Estimates, from a fitted model

Columns: ML-estimated atomic volume Ω [Å³]; ML-estimated energy of formation [eV/atom]; ML-estimated coefficient of thermal conductivity [W/(m K)]
RbSn2V3O12 15.34 -2.2 3.3
BNa2ON9K6S 18.20 -0.54 1.2
Cs2LiMnC5.95Zr0.05N6 19.14 -0.23 1.6
ONi10P6 11.47 -0.58 13
Lu4.7PdCd8.3 22.6 -0.40 18
BiAl2GaS6 22.7 -1.0 1.1
BaAs7H5SO5 16.86 -0.9 1.2
CsEuTaKO5 17.13 -2.9 2.2
CsH8O4F 11.02 -1.3 0.9
SbPt3Au 16.77 -0.21 11
ScPt2Bi 18.84 -0.8 17
BaFeAsF 20.3 -1.9 2.9
BaSi2S2O6F6 (C2/c) 14.14 -2.6 1.8
AgNdH2S2O9 (No. 152) 12.23 -1.8 0.9
YScSi2O7 12.15 -3.6 5.9
Li2HgO2 12.66 -1.5 4.4
Sr4NdB3O10 (Cm) 13.97 -3.2 1.4
Cu3.5Ni1.5Si4H2O14 10.62 -2.0 3.9
CeCdAsN 19.70 -1.0 2.7
Ta6.3Fe6Mo0.7 14.41 -0.14 9
LaH3PdSO7 11.96 -1.8 2.0
Ba5ErV6Si9 21.7 -0.53 2.5
Er2Lu3Si4 21.3 -0.9 13
ScPbF7 14.74 -3.0 2.5
Li3PH14O11 8.68 -1.5 1.3
Cd2AgAu0.97Rh0.03 18.28 -0.15 90
H2O10Si4Zn 11.92 -2.6 2.6
Er3Re2Si3 18.85 -0.71 3.5
CsLiTiO3 15.09 -2.8 1.5
Sr2AlH7 11.60 -0.45 3.5
Co1.8Ni1.2Sn2S2 15.64 -0.41 3.7
KFePO4F (No. 12) 13.38 -2.4 3.3